Calculated results with some random noise added

approximate HSE06 gives a complex of the Ti_Hf substitutional defect and the V_Hf defect at nearest-neighbour separation in monoclinic HfO2 [P21/c] (remark: Ti_Hf–v_Hf(-4) may not be converged; some electrons of Ti_Hf–v_Hf(-5) may be the host's own; Ti_Hf–v_Hf(-5) may not be converged; Ti_Hf–v_Hf can rearrange into a lower defect) a transition level above valence band (-4/-5) of 4.89 eV.